compound	space group	functional	mh* [m_0]
LiNi₂IO₆	R3, rhombohedral	ML-r2SCAN+U	10.3
Te₂SO₄F₆	Pm, monoclinic	ML-r2SCAN	3.3
TlIn2NpI6	R3	ML-r2SCAN+U+rVV10	5.0
ZnIn₂F₄	I4/mmm, tetragonal	ML-r2SCAN	1.28